CaAl2B2O7 (space group Cmcm), at a temperature of 300 K; ML-r2SCAN meta-GGA; phonon thermal conductivity of the isotopically pure crystal 5 W/(m K)